Rough figures, taken from calculations and perturbed at random

[approximate HSE06] monoclinic HfO2 (space group P2_1/c), F-for-O substitution adjacent to a Ti-for-Hf substitution: binding energy for neutral pair from neutral constituents (energy cost of separating the pair) = 2.7 eV
[approximate HSE06] InGaZnO4 (space group P2/m), Si on Ga's site next to a vacancy of In, an ordered alloy (remark: Si_Ga–v_In can rearrange into a lower defect): binding energy for E_F = E_v + E_g/2 (energy cost of separating the pair) = 0.58 eV
[approximate HSE06] 3C-SiC, Al-for-Si substitution adjacent to an Al-for-Si substitution (remark: Al_Si(0) may not be converged): binding energy for neutral pair from neutral constituents (energy cost of separating the pair) = -0.04 eV
[approximate HSE06] Si-I, substitutional Sb atom adjacent to the vacancy (remark: the host may rearrange around v_Si(-2)): binding energy for (Sb_Si–Vac_Si)[2-] formed from Sb_Si[1+] + Vac_Si[2-] + e⁻ (energy cost of separating the pair) = 1.89 eV
[approximate HSE06] bixbyite In2O3 (space group Ia-3), Si on In's site next to Zr on In's site: binding energy for (Si_In–Zr_In)[2+] formed from Si_In[1+] + Zr_In[1+] (energy cost of separating the pair) = -0.2 eV
[approximate HSE06] zinc-blende SiGe (space group F-43m), C on Si's site next to Ga on Si's site, an ordered alloy (remark: C_Si–Ga_Si(-1) can rearrange into a lower defect; C_Si(0) can rearrange into a lower defect): binding energy for p-type limit, E_F = E_v (energy cost of separating the pair) = -0.02 eV
[approximate HSE06] α-quartz SiO2, Mg-for-Si substitution adjacent to H in an interstitial position (remark: Mg_Si–H_i(-3) is lower with its parts further apart; the host may rearrange around Mg_Si–H_i(-3); Mg_Si–H_i(-3) may not be converged): binding energy for (Mg_Si–H_i)[3-] formed from Mg_Si[2-] + H_i[1-] (energy cost of separating the pair) = -1.32 eV
[approximate HSE06] wurtzite ZnO (space group P6_3mc), Cu-for-Zn substitution adjacent to the Zn self-interstitial: binding energy for E_F = E_v + E_g/2 (energy cost of separating the pair) = 1.18 eV
[approximate HSE06] wurtzite AlN, Ge-for-Al substitution adjacent to a Ti-for-Al substitution: binding energy for (Ge_Al–Ti_Al)[2+] formed from Ge_Al[1+] + Ti_Al[1+] (energy cost of separating the pair) = -0.39 eV
[approximate HSE06] monoclinic ZrO2 (space group P2_1/c), vacant O site adjacent to H in an interstitial position (remark: the atom fills the vacancy): binding energy for neutral pair from neutral constituents (energy cost of separating the pair) = 2.56 eV
[approximate HSE06] corundum (Al2O3), C-for-O substitution adjacent to a C-for-O substitution (remark: a level of C_O–C_O may be missing): binding energy for (C_O–C_O)[1-] formed from C_O[1-] + C_O[0] (energy cost of separating the pair) = 2.68 eV
[approximate HSE06] alpha-quartz GeO2 (space group P3_121), N-for-O substitution adjacent to an Y-for-Ge substitution (remark: N_O–Y_Ge can rearrange into a lower defect; the host may rearrange around N_O–Y_Ge(+1); Y_Ge can rearrange into a lower defect): binding energy for (N_O–Y_Ge)[1+] formed from N_O[1+] + Y_Ge[0] (energy cost of separating the pair) = 2.58 eV
[approximate HSE06] HfSiO4 (space group I4_1/amd), B-for-Si substitution adjacent to a N-for-O substitution: binding energy for (B_Si–N_O)[2-] formed from B_Si[1-] + N_O[1-] (energy cost of separating the pair) = -0.38 eV
[approximate HSE06] HfZrO4 (space group Pc), Si on Hf's site next to a vacancy of Hf, an ordered alloy (remark: Si_Hf–v_Hf(-4) may not be converged; v_Hf can rearrange into a lower defect): binding energy for (Si_Hf–Vac_Hf)[4-] formed from Si_Hf[0] + Vac_Hf[4-] (energy cost of separating the pair) = 1.32 eV
[approximate HSE06] wurtzite GaN, C-for-N substitution adjacent to a vacant Ga site (remark: C_N–v_Ga can rearrange into a lower defect): binding energy for (C_N–Vac_Ga)[3-] formed from C_N[1-] + Vac_Ga[2-] (energy cost of separating the pair) = 0.12 eV
[approximate HSE06] rhombohedral perovskite LaAlO3, Mg-for-Al substitution adjacent to a Sr-for-La substitution: binding energy for neutral pair from neutral constituents (energy cost of separating the pair) = -0.04 eV
[approximate HSE06] β-Ga2O3 (space group C2/m), N-for-O substitution adjacent to a Ti-for-Ga substitution: binding energy for (N_O–Ti_Ga)[0] formed from N_O[1-] + Ti_Ga[1+] (energy cost of separating the pair) = 0.78 eV
[approximate HSE06] CuAu-I ordered InGaAs2 (space group P-4m2), Si on Ga's site next to interstitial H, an ordered alloy: binding energy for E_F = E_v + E_g/2 (energy cost of separating the pair) = 0.2 eV
[approximate HSE06] tungstenite (WS2) (space group P6_3/mmc), N-for-S substitution adjacent to a Nb-for-W substitution: binding energy for (N_S–Nb_W)[0] formed from N_S[0] + Nb_W[1-] + h⁺ (energy cost of separating the pair) = 0.17 eV
[approximate HSE06] zinc blende AlAs, vacant Al site adjacent to H in an interstitial position (remark: v_Al–H_i can rearrange into a lower defect; v_Al can rearrange into a lower defect): binding energy for (Vac_Al–H_i)[1+] formed from Vac_Al[0] + H_i[1+] (energy cost of separating the pair) = 0.81 eV
[approximate HSE06] cubic CdTe, As-for-Te substitution adjacent to a vacant Te site (remark: the host may rearrange around As_Te(+1)): binding energy for p-type limit, E_F = E_v (energy cost of separating the pair) = 0.33 eV
[approximate HSE06] alpha-SnO, Ga-for-Sn substitution adjacent to a N-for-O substitution: binding energy for (Ga_Sn–N_O)[0] formed from Ga_Sn[1+] + N_O[1-] (energy cost of separating the pair) = 0.51 eV
[approximate HSE06] diamond-cubic Ge (space group Fd-3m), As on Ge's site next to a vacancy of Ge: binding energy for (As_Ge–Vac_Ge)[1-] formed from As_Ge[1+] + Vac_Ge[2-] (energy cost of separating the pair) = 1.36 eV
[approximate HSE06] hexagonal La2O3, F-for-O substitution adjacent to a N-for-O substitution (remark: a level of F_O(0) may be missing): binding energy for neutral pair from neutral constituents (energy cost of separating the pair) = 2.77 eV